Values estimated by a neural network for possibly hypothetical materials (not simulated directly):

Ti₂SbC [P6₃/mmc], (101̄0) facet by ML-PBEsol => specific surface energy 1.49 J m⁻²
amorphous Al₀.₆Zr₀.₄O₁.₄₆N₀.₁₆/Ga₂AsSb gate stack by ML-r2SCAN with hybrid band edges (remark: a learned potential made the glass; this method failed a lab check) => conduction band offset (barrier for electrons) 2.24 eV
La6PtIr5 [Immm] by ML-r2SCAN => formation energy per atom -0.78 eV per atom
Sc₄STe₂Se [P2/m] by ML-r2SCAN => bulk modulus K 78 GPa
amorphous lanthanum aluminum barium oxynitride (Al/(La+Al+Ba) = 0.41, Ba/(La+Al+Ba) = 0.13, N/(N+O) = 0.32) by ML-r2SCAN with HSE06's shift (remark: a learned potential made the glass; this method failed a lab check) => estimated Eg (Tauc) 3.38 eV
a-Ta₀.₆₂Hf₀.₂₂Sr₀.₁Sc₀.₀₆O₂.₁₈ by ML-r2SCAN+rVV10 (remark: a learned potential made the glass) => gravimetric density 7.63 g cm⁻³
a-Zr₀.₆₇Al₀.₂₉B₀.₀₄O₁.₈₃ by ML-r2SCAN with HSE06's shift (remark: a learned potential made the glass; this method failed a lab check) => estimated Eg (Tauc) 5.25 eV
film of cubic strontium fluoride (111) on rhombohedral yttrium oxyfluoride (0001) by ML-r2SCAN+rVV10 with HSE06 band edges => band offset VBM(SrF₂) − VBM(YOF) -2.48 eV
L12 CuAu₃(100) on top of rhombohedral TiNb₃O₆(101̄1) by ML-r2SCAN+rVV10 (remark: this method failed a lab check) => ideal work of separation (W_sep) 1.24 J m⁻²
SH₃Cl [Pmn2₁] by ML-r2SCAN+rVV10 => hole effective mass 2.21 mₑ
a-Sn₀.₄₅Zn₀.₃₆Ga₀.₁₉O₁.₅₅ by ML-r2SCAN+rVV10 (remark: a learned potential made the glass) => gravimetric density 6.12 g cm⁻³
Rb₂S [Fm3̄m], rubidium interstitial by ML-DD-RSH-CAM (remark: further charges may be stable) => (+/0) CTL above the VBM 4.53 eV
bcc potassium(111)/orthorhombic Ba₂ZnBi₂(110) stack by ML-r2SCAN+rVV10 with HSE06 band edges (remark: this method failed a lab check) => n-type Schottky barrier 0.01 eV
TbFe₂Al₂B [P4/mmm], (112) facet by ML-r2SCAN => specific surface energy 1.85 J m⁻²
Li(NH₃)LaH₄ [Pnma], hydrogen vacancy by ML-HSE06 (remark: further charges may be stable) => (0/−) CTL above the VBM 3.81 eV
Ca₀.₅₈Zr₀.₂₇Ti₀.₁Pd₀.₀₅ metallic glass by ML-r2SCAN (remark: a learned potential made the glass; the modulus is about 15% above a fully relaxed glass's) => E 25.0 GPa
YNi contact to gallium arsenide (100) by ML-r2SCAN with HSE06 band edges (remark: this method failed a lab check) => n-type Schottky barrier 0.32 eV
monolayer MoS2 on WSi2(110) by ML-r2SCAN+rVV10 with HSE06 band edges (remark: this method failed a lab check) => n-type Schottky barrier 0.50 eV
Pt5Cu6Zn [Immm] by ML-r2SCAN => formation energy per atom -0.23 eV per atom
Cs₄Rb₆Mg₅Pb₅S₂₀ [P2₁/m] by ML-HSE06 => estimated VBM–CBM gap 1.95 eV
InₓAl₁₋ₓAs (x = 0.5625)/InₓGa₁₋ₓAs (x = 0.3125) heterostructure grown on In₀.₃₁₂₅Al₀.₂₅Ga₀.₄₃₇₅As(110) by ML-HSE06 + SOC (remark: this method failed a lab check) => band offset CBM(In₀.₃₁₂₅Ga₀.₆₈₇₅As) − CBM(In₀.₅₆₂₅Al₀.₄₃₇₅As) -0.41 eV
AgAlS₂ [C2/c], (010) facet by ML-r2SCAN => IP 6.13 eV
Co₀.₄₄B₀.₃₂Cr₀.₂₄ metallic glass by ML-r2SCAN (remark: a learned potential made the glass) => energy of formation 0.04 eV per atom
Ba2Ni2Ag15 [R-3m] by ML-r2SCAN => plasma frequency 3.89 eV